Machine-learning estimates, not calculations

Formula, Symmetry, System, Method, Remark, Result
zircon-type HfSiO4, -, O on Si's site next to Sn on Si's site, estimated HSE06, shallow levels aren't counted, thermodynamic -1/-2 level above the valence band 4.38 eV
silicon, -, vanadium in an interstitial position next to Na in an interstitial position, estimated HSE06, shallow levels aren't counted, (+1/0) donor level above the valence band 0.92 eV
theta-Al2O3, C2/m, S at a site normally held by O next to the O monovacancy, ML-estimated HSE06, shallow levels aren't counted, position of the 0/-1 level above the VBM 6.46 eV
monoclinic ZrO2, -, nearest-neighbor pair of a Co_i interstitial and titanium in place of one zirconium atom, estimated HSE06, shallow levels aren't counted, transition level above valence band (+3/+2) 1.31 eV
diamond, -, 1NN complex of interstitial O with S substituting for C, ML-HSE06, shallow levels aren't counted, +2/0 charge-state transition energy above the VBM 1.06 eV
rutile TiO2, -, vacancy on the Ti site next to interstitial Na, ML-predicted HSE06, shallow levels aren't counted, (+1/-1) level measured from the valence band maximum 1.2 eV
monoclinic Ga2O3, -, In on Ga's site next to interstitial Fe, ML-estimated HSE06, shallow levels aren't counted, location of ε(+1/0) above the valence band edge 3.69 eV
baddeleyite-type hafnium oxide, -, magnesium-on-hafnium substitution complexed with an interstitial vanadium atom, surrogate HSE, shallow levels aren't counted, (+/0) defect level above the top of the valence band 3.18 eV
low quartz (SiO2), -, complex of As in place of one Si atom and a Cr interstitial, ML-predicted HSE06, shallow levels aren't counted, E(0/-1) − E_VBM 6.07 eV
HfZrO4, Pc, "single Al atom replacing Hf immediately neighbouring the V_Zr defect, an ordered alloy", ML-predicted HSE06, shallow levels aren't counted, ε(-1/-3) referenced to the valence band edge 1.87 eV
zinc-blende GaSb, F-43m, S_Sb-V_Ga complex, ML-estimated HSE06, shallow levels aren't counted, transition level above valence band (-1/-2) 0.21 eV
cubic BN, -, molybdenum substituting for boron beside lithium at a boron site, ML-predicted HSE06, shallow levels aren't counted, thermodynamic +2/+1 level above the valence band 0.59 eV
"crystalline InGaZnO4, with Ga and Zn ordered in rows", -, one Cr atom in an interstitial position as a nearest neighbour of the Mn_i defect, ML-estimated HSE06, shallow levels aren't counted, (+6/+5) level measured from the valence band maximum 0.35 eV
MgO, -, vanadium interstitial defect next to Ge substituting for Mg, ML-estimated HSE, shallow levels aren't counted, E(2−/−) - E_VBM 6.17 eV
beta-Si3N4, -, complex of substitutional Se on the N sublattice and a Cr_i interstitial, estimated HSE06, shallow levels aren't counted, energy of the +1/0 transition above the valence band top 4.14 eV
4H-SiC, -, nearest-neighbor pair of a missing C atom and a Pt atom occupying a Si site, ML-predicted HSE06, shallow levels aren't counted, +2/+1 thermodynamic level (from VBM) 0.38 eV
bixbyite In2O3, -, substitutional Te on the O site directly beside Zn at a site normally held by In, ML-estimated HSE06, shallow levels aren't counted, thermodynamic +5/+3 level above the valence band 1.1 eV
B3 AlAs, -, Ge_Al substitution next to Ta at an Al site, ML-HSE06, shallow levels aren't counted, "+3/+2 level, VBM-referenced 0.57 eV"
bulk 2H-WSe2, -, Ni atom at an interstitial site beside Cl replacing a Se atom, estimated HSE06, shallow levels aren't counted, thermodynamic +2/+1 level above the valence band 0.3 eV
Cu2O, Pn-3m, Ga atom occupying a Cu site next to Si at a Cu site, estimated HSE06, shallow levels aren't counted, thermodynamic +1/0 level above the valence band 1.46 eV
wurtzite BeO, -, first-neighbour pair formed by one N atom in an interstitial position and the W-on-Be substitution, estimated HSE06, shallow levels aren't counted, ε(0/-1) − E_V 6.58 eV
tetragonal SrTiO3, I4/mcm, Se-on-O substitution adjacent to the La_Sr substitutional defect, ML-HSE06, shallow levels aren't counted, thermodynamic +3/+1 level above the valence band 1.28 eV
hexagonal La2O3, -, substitutional B on the La site with Ge substituting for La as its nearest neighbour, ML-HSE06, shallow levels aren't counted, ε(+1/-1) above the valence band maximum 3.37 eV
bulk 2H-WS2, -, Be_W-F_S pair, ML-predicted HSE06, shallow levels aren't counted, (-1/-2) level measured from the valence band maximum 0.81 eV